Neural-network predictions for real and hypothetical materials:

We ran ML-r2SCAN+rVV10 on CaSnMoO5 (R-3c) and found that its elastic modulus (E) is 144 GPa.